Surrogate-model predictions for materials that may not exist (not calculations)

When Mn3Ti9Si (space group P63/mmc) is calculated with ML-DFT (r2SCAN), the average linear thermal expansion coefficient at 300 K is 8.8 10⁻⁶/K.
We ran ML-r2SCAN with HSE06's shift on amorphous Hf75Nb20Ca5 oxide (remark: a learned potential made the glass; this method failed a lab check) and found that its predicted Tauc optical gap is 4.43 eV.
We ran ML-r2SCAN+U on Zn2Ti2O5 (space group P21/m) and found that its average electron effective mass is 1.16 m_0.
We ran ML-DD-r2SCANH with spin-orbit coupling on Mg2Be3Te5 (space group P2_1) and found that its predicted band gap is 3.38 eV.
We ran ML-DFT (r2SCAN) on the amorphous SiO2/HfO2 interface modified by an oxide layer of 75 at.% Mo and 25 at.% Ga on a cation basis (remark: a learned potential made the glass; this method failed a lab check; the HfO2 is largely crystalline) and found that its ΔVt is -0.110 V.
When Hg6CrS8 (space group Fm-3m) is calculated with ML-DFT (r2SCAN), the plasma frequency ωp is 1.85 eV.
When a-Nb–Al–Ti–O (21.9 at.% Nb, 6.8 at.% Al, 2.2 at.% Ti and 69.2 at.% O) is calculated with ML-r2SCAN+rVV10 (remark: a learned potential made the glass), the Young's modulus of elasticity is 78 GPa.
When Nb3Cr2In (space group Pmma) is calculated with ML-DFT (r2SCAN), the B0 is 141 GPa.
We ran ML-r2SCAN+rVV10 on La5AlSn2 (space group Pnma) and found that its B0 is 45.3 GPa.
We ran ML-r2SCAN+U on LiZr3Cr3MoO15 (space group C2) and found that its modulus of elasticity in shear is 87 GPa.
We ran ML-HSE06 + SOC on the junction between GaP0.6875As0.3125 and Ga0.125Al0.875As on GaAs(001) (remark: this method failed a lab check) and found that its valence band offset Ev(GaAs0.3125P0.6875) − Ev(Al0.875Ga0.125As) is 0.32 eV.
When Rb2K3InBr6 (space group C2/m) is calculated with ML-r2SCAN+rVV10, the effective mass of holes is 6.4 m_0.